Estimates for ideal, clean interfaces

## Fm-3m Co2MnGe(110) on F-43m NiMnSb(110)
ML-estimated r²SCAN+rVV10 results
work of separation: 3.6 J/m²